Machine-learning estimates, not calculations

1. orthorhombic Cu₃Sn(021) deposited on trigonal Ni₂In₃(101̄0): estimated r2SCAN+rVV10 work of separation per unit area 2.57 J/m²